Estimates, from a fitted model

# ML-estimated a-axis lattice constant [Angstrom]
Mn0.3135Pd0.0165TaSe2 (P-3m1, no. 164) | 5.579
Rb1.6Cs0.4PdC2 (P-3m1, no. 164) | 5.483
ErMn2Ge2 (I4/mmm) | 4.022
Nd2Ge2O7 (P4_1, no. 76) | 8.70
Cs2PdCl2F4 (I4/mmm, no. 139) | 7.30
Ca2SnIr (I-4m2) | 6.56
Mg1.96Al0.04Si (Fm-3m, no. 225) | 6.65
La0.1Y0.9FeAsO (P4/nmm, no. 129) | 3.926
MoRhSb (F-43m, no. 216) | 6.163
Ta0.1Bi0.9OF (P4/nmm, no. 129) | 5.492
In4Ir9 (P-43m, no. 215) | 5.647
HoRh2P2 (I4/mmm, no. 139) | 3.958
Ti4.932Mg0.1Si2.536Au0.432 (P6_3/mcm, no. 193) | 8.05
TiAu0.92Zn0.08 (P4/nmm, no. 129) | 3.315
BrO3Tl (R3m, no. 160) | 6.297
Ba5Co4O12 (P3c1, no. 158) | 9.22
KC8I3N6 (Pm-3m, no. 221) | 8.60
LuTeS6Rh (P-31c) | 6.72
NdAgSb (P6_3/mmc, no. 194) | 4.636
Gd0.03Y0.97AsO4 (I4_1/amd, no. 141) | 7.15
Mg0.9Ba0.1Ru2O6 (P4_2/mnm, no. 136) | 4.844
Ti0.9Cr1.782Mn0.198V0.12 (Fd-3m) | 8.56
Sm2Fe14V3 (R-3m, no. 166) | 7.71
CaFe2As1.9Sb0.1 (I4/mmm, no. 139) | 3.915
Sr3CrRuO7 (I4/mmm) | 4.820
Sn5B2P (I4/mcm, no. 140) | 7.44
Er2H6Os (Fm-3m) | 6.34
Zn0.49Ca0.51Ga2O4 (Fd-3m, no. 227) | 9.15
Mn3Sb2O5H2 (I4/mmm, no. 139) | 5.244
V0.76Zr0.24B2 (P6/mmm, no. 191) | 3.216
NaYC8O8 (P4/mcc, no. 124) | 9.29
Nd0.95Mo0.05H0.92I2 (P6_3/mmc, no. 194) | 4.813